# Machine-learning estimates for materials that may not exist (not first-principles results)

Rb2Hg2Se3O12 [P2_1/c, No. 14] by ML-r2SCAN => average electron effective mass 0.52 m₀
RhCu2InO4 [P-3m1, No. 164] by ML-r2SCAN => average electron effective mass 0.65 m₀
Rb2YNpTe4 [P2/m, No. 10] by ML-r2SCAN+rVV10 => average electron effective mass 0.51 m₀
LiSm2IrO6 [P21/c] by ML-r2SCAN => average electron effective mass 7.8 m₀
CaLaAlGeO6 [R3, No. 146] by ML-r2SCAN => average electron effective mass 0.55 m₀
Li2CdTiO4 [I-4m2] by ML-r2SCAN => average electron effective mass 0.68 m₀
UMnOsO6 [Cc] by ML-r2SCAN+U => average electron effective mass 5.8 m₀
C23H13Cl2NO [P-1, No. 2] by ML-r2SCAN => average electron effective mass 6.1 m₀
Na5Hf2F13 [C2/m, No. 12] by ML-r2SCAN => average electron effective mass 0.68 m₀
C3H5N3S [P2_1, No. 4] by ML-r2SCAN => average electron effective mass 4.7 m₀
CdSiF6 [R-3, No. 148] by ML-r2SCAN => average electron effective mass 0.62 m₀
TiVO4 [I-4, No. 82] by ML-r2SCAN+U => average electron effective mass 1.72 m₀
LaFeS2 [R-3m, No. 166] by ML-r2SCAN, over all directions => average electron effective mass 1.76 m₀
CrP2O6 [Pmna, No. 53] by ML-r2SCAN => average electron effective mass 5.6 m₀
NaGa(BO3)F [P-6, No. 174] by ML-r2SCAN+rVV10 => average electron effective mass 0.51 m₀
RbCa2Te4MoCl6 [P-1, No. 2] by ML-r2SCAN+rVV10 => average electron effective mass 1.33 m₀